These calculated values have been blurred a little, so none is exact.

For a V_Mg-Sc_Mg pair in magnesium oxide (MgO) (Fm3̄m), we find the approximate HSE binding energy (positive if they attract) (between neutral defects) to be about 6.2 eV.
The approximate HSE value of the binding energy (positive if they attract) (between neutral defects) for a Ti_Hf-Al_Zr pair in ordered Hf₀.₅Zr₀.₅O₂ (Pc, ordered alloy phase) is about 0.58 eV.
The short answer is that the approximate HSE binding energy (positive if they attract) (between neutral defects) for an O_P-O_P pair in zincblende gallium phosphide (F4̄3m) (remark: the host may rearrange around O_P–O_P(0)) is 1.91 eV.
With the approximate HSE functional, the binding energy (positive if they attract) (between neutral defects) for Si on Sb's site next to Te on Sb's site in zinc-blende GaSb (F-43m) works out to about 0.58 eV.
Our approximate HSE estimate of the binding energy (positive if they attract) (between neutral defects) for a Zn_Ga-Sn_Ga pair in zincblende gallium arsenide is 1.02 eV.
In the approximate HSE description of Zn on Ga's site next to a vacancy of Ga in β-Ga2O3 (C2/m) (remark: Zn_Ga–v_Ga can rearrange into a lower defect; v_Ga can rearrange into a lower defect), the binding energy (positive if they attract) (between neutral defects) is about 0.82 eV.
The predicted binding energy (positive if they attract) (between neutral defects) for vanadium (V, which isn't a vacancy) on Si's site next to a vacancy of Si in 4H-SiC (P63mc) (remark: vanadium_Si–v_Si(0) can rearrange into a lower defect; vanadium_Si–v_Si can rearrange into a lower defect; v_Si can rearrange into a lower defect), using approximate HSE, is about 0.72 eV.
In approximate HSE, the binding energy (positive if they attract) (between neutral defects) associated with a Hᵢ-Al_Zn pair in zincblende zinc selenide (F4̄3m) is about 1.9 eV.
Turning to a Kᵢ-Ge_Si pair in α-quartz silica, the approximate HSE binding energy (positive if they attract) (between neutral defects) amounts to 1.5 eV.
Evaluating the binding energy (positive if they attract) (between neutral defects) for Hf on Zr's site next to Hf on Zr's site in monoclinic ZrO2 (P21/c) with approximate HSE gives about -0.17 eV.
System: a F_O-Al_Y pair in cubic yttria (Ia3̄); functional: approximate HSE; binding energy (positive if they attract) (between neutral defects): 0.71 eV.
Going by approximate HSE, the binding energy (positive if they attract) (between neutral defects) for a V_O-V_Hf pair in hafnium silicate (HfSiO₄) (I4₁/amd) should be 5.95 eV.
